Machine-learning estimates for real and hypothetical materials (not simulated directly):

ML-r2SCAN+rVV10 with HSE06 band edges run on F-43m AlP(100) on F-43m InAs(100) finished: conduction band offset of AlP with respect to InAs = 0.97 eV